Surrogate-model predictions

| Compound | Method | W<sub>sep</sub> [J m⁻²] |
|---|---|---|
| orthorhombic CaTiO<sub>3</sub>(001)/orthorhombic CaZrO<sub>3</sub>(100) | ML-r²SCAN+rVV10 | 2.9 |
| orthorhombic PdSi(011)/cubic LuS(100) | ML-r²SCAN+rVV10 | 1.9 |